# Surrogate-model predictions for real and hypothetical materials

amorphous Si43Ba29Al18Zr10 oxynitride with 18% N
functional: ML-r2SCAN
remark: a learned potential made the glass
static dielectric constant: 10.6

Cs$_{3}$In$_{4}$Pb$_{4}$(100) surface (No. 12)
functional: ML-r2SCAN+rVV10
surface energy: 0.37 J/m²

ZnO2 (Pa-3), N on O's site
functional: ML-DD-RSH-CAM
remark: further charges may be stable
transition level above valence band (0/-1): 3.42 eV

Sc$_{2}$CoSi$_{2}$ (No. 12), neutral Sc vacancy (V$_\text{Sc}$), Sc-rich
functional: ML-r2SCAN
defect formation energy: 3.60 eV